| formula | symmetry | system | method | remark | result |
|---|---|---|---|---|---|
| tin monoxide (001) [P4/nmm] grown on Sr2SnS4(100) [Ama2], lattice match 2 | - | - | ML-r2SCAN+rVV10 with HSE06 band edges | - | hole barrier from SnO into Sr2SnS4 1.56 eV |
| YNi4As | Cmmm | - | ML-r2SCAN meta-GGA | without LO-TO splitting | top zone-centre optical mode 310 cm⁻¹ |
| Mg2GaSbN4 | Pmn21 | - | ML-HSE06+D3 | - | estimated band gap 2.70 eV |
| Rh3La | P63/mmc | - | ML-r2SCAN meta-GGA | - | shear modulus 45.0 GPa |
| Li3NaSe2 | Pm | - | ML-r2SCAN meta-GGA | - | high-frequency dielectric constant 3.99 |
| CaAl2B2O7(10-10) surface | R32 | from the bulk band edges | ML-r2SCAN meta-GGA | - | ionization potential (IP) 7.72 eV |
| BaNb2O3(PO4)2 | R-3m | - | ML-r2SCAN meta-GGA | - | bulk modulus B0 85 GPa |
| monolayer MoSi2N4 in contact with ruthenium dioxide (110) | - | - | ML-r2SCAN+rVV10 with HSE06 band edges | this method failed a lab check | Schottky barrier to the conduction band 1.49 eV |